Rough figures, taken from calculations and perturbed at random

Calculations on Sn in interstitial configuration, q = +2 in MgO (Fm-3m) (rock-salt) with approximate HSE06 yield a long-range migration barrier (in all three dimensions) of 1.85 eV.
With approximate r2SCAN, we obtain for Br_i in the +1 charge state in 3C-SiC (remark: r2SCAN's barrier changed by -0.31 eV from the smaller supercell to the larger, so it may not be converged in the cell's size; In r2SCAN a form with the displaced host atom further from the guest, or the host further rearranged, lies up to 0.4 eV below the lowest compact form) a kinetic barrier to long-range diffusion (in all three dimensions) of 1.69 eV.
Calculations on Y substituting Ga and migrating via a Ga vacancy [-3] in GaP (zinc-blende) with approximate r2SCAN yield a migration barrier (in all three dimensions) of 2.56 eV.
With approximate HSE06, we obtain for Ti_int carrying total charge +2 in HfO2 (P21/c) (monoclinic) (remark: If the spin changes on the way, to 2 unpaired electrons, the barrier in r2SCAN could be as low as 2.66 eV; If the spin changes on the way, to 2 unpaired electrons, the barrier in HSE06 could be as low as 2.61 eV) a migration enthalpy (along [1 0 1]) of 2.87 eV.
Calculations on Br migration by the interstitial mechanism in HfSiO4 (I41/amd) (zircon-type, charge -1) with approximate HSE06 (remark: In r2SCAN a form with the displaced host atom further from the guest, or the host further rearranged, lies up to 1.1 eV below the lowest compact form) yield a migration enthalpy (along [0 0 1]) of 0.24 eV.
Calculations on Sb_As bound to a nearest-neighbour As vacancy [+1] in InGaAs2 (P-4m2) (ordered zinc-blende) with approximate r2SCAN yield a migration barrier (in all three dimensions) of 2.71 eV.
Calculations on Mg on Co moving with a neighbouring V_Co in hcp Co with approximate r2SCAN yield a rate-limiting migration barrier (in all three dimensions) of 0.68 eV.
Calculations on mobile interstitial Fe in charge state +3 in Sc2O3 (bixbyite, unpaired electrons: 5) with approximate r2SCAN yield a migration barrier (in all three dimensions) of 1.81 eV.
With approximate r2SCAN, we obtain for beryllium migration by the vacancy mechanism in AlAs (F-43m) (zinc-blende, on Al's site, paired with a vacancy of Al, charge -4) (remark: The guest and the vacancy have formal charges of one sign, so they may repel, and be kept together only by the definition) an energy barrier for diffusion (excluding formation) (in all three dimensions) of 1.87 eV.
Calculations on the Pd interstitial [0] in GaSb (zinc-blende) with approximate HSE06 yield a diffusion barrier (in all three dimensions) of 0.52 eV.
With approximate r2SCAN, we obtain for interstitial Sb diffusion in TiO2 (I41/amd) (anatase, charge +5) (remark: In r2SCAN a form with the displaced host atom further from the guest, or the host further rearranged, lies up to 0.4 eV below the lowest compact form) a hopping barrier for long-range diffusion (in all three dimensions) of 2.54 eV.
With approximate r2SCAN, we obtain for the Zn_Pt-V_Pt pair in fcc Pt a migration enthalpy (in all three dimensions) of 1.44 eV.
Calculations on Cr interstitial in the +2 charge state in BN (F-43m) (zinc-blende, unpaired electrons: 2) with approximate HSE06 yield an activation energy for migration (in all three dimensions) of 2.4 eV.
With approximate r2SCAN, we obtain for C migration by the vacancy mechanism in SnO2 (P42/mnm) (rutile, on O's site, paired with a vacancy of O, charge 0, unpaired electrons: 2) (remark: At the lowest form or the saddle a carrier is only weakly bound, and spreads over much of the supercell) a migration barrier (along [0 0 1]) of 2.94 eV.
Calculations on the Au_Cu-V_Cu pair in Cu (Fm-3m) (fcc) with approximate r2SCAN yield an energy barrier for diffusion (excluding formation) (in all three dimensions) of 0.88 eV.
With approximate HSE06, we obtain for zirconium migration by the interstitial mechanism in GaAs (F-43m) (zinc-blende, charge +1, unpaired electrons: 3) (remark: If the spin changes on the way, to 1 unpaired electrons, the barrier in r2SCAN could be as low as 1.26 eV) a rate-limiting migration barrier (in all three dimensions) of 2.49 eV.
Calculations on B on Ga moving with a neighbouring V_Ga, q = -3 in Ga2O3 (β-phase) with approximate r2SCAN yield an activation energy for migration (along [0 1 0]) of 2.08 eV.
Calculations on La substituting Y and migrating via a Y vacancy in the -3 charge state in Y2O3 (Ia-3) (bixbyite) with approximate HSE06 yield a migration enthalpy (in all three dimensions) of 3.04 eV.
With approximate r2SCAN, we obtain for substitutional Si on the Ta sublattice diffusing with a Ta vacancy in TaN (P-6m2) (WC-type) an activation energy for migration (within the (0 0 1) plane) of 3.51 eV.
Calculations on substitutional S on the O sublattice diffusing with a O vacancy with charge 0 in hexagonal La2O3 with approximate r2SCAN (remark: At the highest saddle the closed shell isn't the lowest electronic state; In r2SCAN a state with 2 unpaired electrons is lower at the lowest form or the saddle, and no path was calculated in it) yield a rate-limiting migration barrier (within the (0 0 1) plane) of 3.08 eV.
Calculations on Pd migration by the vacancy mechanism in Ir (Fm-3m) (fcc, on Ir's site, paired with a vacancy of Ir) with approximate r2SCAN yield a migration barrier (in all three dimensions) of 2.83 eV.
Calculations on Cl_O + V_O complex, q = +3 in In2O3 (bixbyite) with approximate HSE06 yield a diffusion barrier (in all three dimensions) of 1.8 eV.
With approximate HSE06, we obtain for the 0 state of mobile interstitial Pt in Ge (Fd-3m) (diamond-cubic) an activation energy for migration (in all three dimensions) of 0.07 eV.
Calculations on N_i, q = -3 in SiO2 (α-quartz) with approximate r2SCAN (remark: r2SCAN's barrier changed by +0.39 eV from the smaller supercell to the larger, so it may not be converged in the cell's size; In r2SCAN another form that isn't compact lies up to 0.2 eV below the one that the barrier counts from; The lowest form's or the saddle's largest moves, in the smaller cell and then in HSE06, add up to over 0.8 Å, so HSE06's value is less sure) yield a migration barrier (in all three dimensions) of 1.6 eV.